Surrogate-model predictions

ML-r²SCAN+rVV10 predicts that orthorhombic CoGe₂ (110) on a cubic CaF₂ (110) substrate (remark: this method failed a lab check: work of separation) has a work of separation W_sep of 0.52 J/m^2.
ML-r²SCAN+rVV10 predicts that Pnma PdSi(101) on P213 RhSi(100) has a work of separation W_sep of 2.34 J/m^2.
ML-r²SCAN+rVV10 gives tetragonal TaO₂ (100) on a chalcopyrite AgGaTe₂ (101) substrate (remark: this method failed a lab check: work of separation) a work of separation W_sep of 0.43 J/m^2.
ML-r²SCAN+rVV10 gives Pm-3m NdCd(110) on Fm-3m CaF2(110) (remark: this method failed a lab check: work of separation) a work of separation W_sep of 1.18 J/m^2.
ML-r²SCAN+rVV10 predicts that Pnma PtGe(101) on P6/mmm YB2(10-11) has a work of separation W_sep of 2.63 J/m^2.
ML-r²SCAN+rVV10 predicts that C40 NbGe₂ (101̄0) on a δ-Ni₂Si (100) substrate has a work of separation W_sep of 3.49 J/m^2.
ML-r²SCAN+rVV10 gives tetragonal MgH₂ (110) on a TiO₂ (101) [P4₂/mnm] substrate a work of separation W_sep of 1.41 J/m^2.
ML-r²SCAN+rVV10 gives rhombohedral MgTiO₃ (0001) on a rhombohedral CaPdF₆ (011̄2) substrate a work of separation W_sep of 0.77 J/m^2.
ML-r²SCAN+rVV10 gives fcc Cu (110) on a tetragonal MnIr (110) substrate a work of separation W_sep of 3.6 J/m^2.
ML-r²SCAN+rVV10 predicts that cubic V₃Sb (100) on a monoclinic TaTe₂ (201̄) substrate has a work of separation W_sep of 1.62 J/m^2.
ML-r²SCAN+rVV10 gives Fm-3m Ir(100) on Cmcm HfGe2(010) a work of separation W_sep of 5.33 J/m^2.
ML-r²SCAN+rVV10 predicts that tetragonal Sr₃Ti₂O₇ (001) on an orthorhombic ThSe₂ (100) substrate has a work of separation W_sep of 0.33 J/m^2.
ML-r²SCAN+rVV10 predicts that rhombohedral GaF₃ (101̄4) on a rhombohedral SrZrN₂ (101̄4) substrate has a work of separation W_sep of 1.1 J/m^2.
ML-r²SCAN+rVV10 predicts that P-421c Pd4S(100) on F-43m GaAs(110) (remark: this method failed a lab check: work of separation) has a work of separation W_sep of 2.05 J/m^2.
ML-r²SCAN+rVV10 gives R-3m PtCoO2(01-12) on P63/mmc Ti2AlC(0001) a work of separation W_sep of 5.12 J/m^2.
ML-r²SCAN+rVV10 gives I4/mmm HfH2(101) on Pm-3m NiAl(110) a work of separation W_sep of 2.55 J/m^2.
ML-r²SCAN+rVV10 gives R-3m Ca2PI(0001) on P-3m1 SrMg2Bi2(0001) a work of separation W_sep of 0.22 J/m^2.